Calculated results with some random noise added

HfZrO4 (Pc), Sc_Hf-Sc_Hf complex, an ordered alloy
functional: approximate HSE06
binding energy (Fermi level at the conduction band's bottom): 0.3 eV

GaAs (F-43m), interstitial Ag atom, q = +1, zinc-blende
functional: approximate r2SCAN
hopping barrier for long-range diffusion (in all three dimensions): 0.3 eV

hafnon, HfSiO4, nearest-neighbor pair of P substituting for Si and Al replacing a Si atom
functional: approximate HSE06
transition level above valence band (+1/0): 0.5 eV

monoclinic HfO2, substitutional C on the O site paired with Nb substituting for Hf at nearest-neighbour distance
functional: approximate HSE06
remark: C_O–Nb_Hf(+7) may not be converged; the host may rearrange around C_O(+6); C_O(+6) may not be converged
pair binding energy at total charge +7: -0.62 eV

monoclinic ZrO2 (P21/c), Cl_O-V_O complex
functional: approximate HSE06
ε(-1/-2) referenced to the valence band edge: 5.61 eV

4H-SiC (P63mc), vacancy of C next to a vacancy of Si
functional: approximate HSE06
remark: v_Si can rearrange into a lower defect
binding energy (positive if they attract) (v_C(+1) + v_Si(-1) → v_C–v_Si(0)): 4.06 eV

low quartz (SiO2), C at a site normally held by O next to Li at an interstitial site
functional: approximate HSE06
fixed-charge binding energy for C_O(-1) + Li_i(+1) → C_O–Li_i(0): 1.45 eV

silicon, Ga on Si's site next to P on Si's site
functional: approximate HSE06
neutral-state association energy: 2.03 eV

wurtzite ZnO, Cu_Zn + V_Zn complex, q = -2, unpaired electrons: 1
functional: approximate HSE06
migration enthalpy (within the (0 0 1) plane): 1.37 eV

β-Ga2O3 (C2/m), Ti on the Ga sublattice directly beside N on the O sublattice
functional: approximate HSE06
remark: N_O–Ti_Ga(+5) may not be converged; N_O–Ti_Ga(+4) may not be converged; the host may rearrange around N_O–Ti_Ga(+5)
+5/+4 level relative to the VBM: 0.21 eV

C (Fd-3m), single H interstitial and an extra H atom between lattice sites side by side
functional: approximate HSE06
binding energy for all-neutral constituents: 1.82 eV